Approximate values: calculated results with some random noise added.

We report the approximate r²SCAN impurity-vacancy binding energy (positive for attraction) for diffusion of the Ni(Ta)-V(Ta) complex in bcc Ta as 0.40 eV.
Within approximate r2SCAN+rVV10 with HSE06 band edges, the valence band discontinuity ΔEv (positive if higher in Mg(OH)₂) for SnO on Mg(OH)2 (remark: this method failed a lab check: barrier for holes) comes to about 0.4 eV.
According to approximate r²SCAN, the E(2+/+) - E_VBM for the Al–Mo complex (Al(In)–Mo(In)) in bixbyite In₂O₃ equals 1.72 eV.
Approximate r2SCAN (VASP, on a learned potential's structure, coarse mesh) | a (21-30) grain boundary in Ru with C in hole 1 | segregation energy per point defect | -1.38 eV
When S_Ge or S_Si at the Si₀.₇₅Ge₀.₂₅/Si(110) interface (sheet concentration of 0.6×10¹⁴ atoms/cm²) (remark: the alloy is an ordered stand-in) is treated with approximate r²SCAN, the segregation energy from bulk Si₀.₇₅Ge₀.₂₅ is about 0.01 eV.
Approximate HSE06+SOC puts the ΔΦBn for B for Si in the film (site 5, with 5 Ti and 3 Si as neighbours) at a contact of amorphous Ti0.50Si0.50 on Si, sample 1 at -0.01 eV.
For the metastable E_CBM - E(−/2−) for the Mg–H complex (Mg(Ga)–Hᵢ) in cubic GaAs, the approximate HSE06 value is 0.8 eV.
Going by approximate r2SCAN+rVV10 with HSE06 band edges, the conduction band discontinuity ΔEc (positive if higher in CdSiAs₂) for I-42d CdSiAs2(101) on R-3m LiRhO2(10-14) should be about -1.4 eV.
For the maximum saddle-point energy of jumps in which the solute moves of diffusion of the Zn(In)-V(In) complex in bixbyite In₂O₃ (q = -4) (remark: The guest and the vacancy have formal charges of one sign, so they may repel, and be kept together only by the definition), approximate HSE06 yields 1.24 eV.
The approximate HSE06 number for the binding energy of the complex (energy cost of separating the pair) for P(Si) (q = +1) + V(Si) (q = -1) → (P(Si)-V(Si)) (q = 0) of the P–vacancy pair (E center) (P(Si)–V(Si)) in diamond cubic Si (Fd3̄m) is about 1.61 eV.
Note on a film of cubic MgAl₂O₄(100) on tetragonal Pb₂ZrTiO₆(110) [perovskite (100)]: work of separation per unit area with approximate r2SCAN+rVV10 is 2.3 J m-2.
